Estimates for ideal, clean interfaces

Compound  Method  Remark  Interfacial work of separation [J/m²]
Ni (001) deposited on WC-terminated W$_{2}$C (110) (ζ-Fe2N structure)  surrogate r2SCAN+rVV10  this method has passed no lab check, and failed one on pairs that react  4.37
BaPd (010)/Cu$_{3}$NbS$_{4}$ (110) interface  surrogate r2SCAN+rVV10  this method failed a lab check: work of separation  1.34
HfIr$_{3}$ (110)/CuAu$_{3}$ (100) interface  surrogate r2SCAN+rVV10  -  4
Mg (10$\bar{1}$0)/FePt (101) interface  surrogate r2SCAN+rVV10  -  2.73
Pbcn W2C(010) on I4/mmm MoSi2(001)  surrogate r2SCAN+rVV10  -  4.33
BiFeO$_{3}$ (11$\bar{2}$0)/TmNiSb (110) interface  surrogate r2SCAN+rVV10  -  2.25
MoSi$_{2}$ (001)/PdS (101) interface  surrogate r2SCAN+rVV10  this method failed a lab check: work of separation  2.07
CaTi$_{2}$O$_{4}$ (010)/K$_{2}$S (111) interface  surrogate r2SCAN+rVV10  this method failed a lab check: work of separation  0.47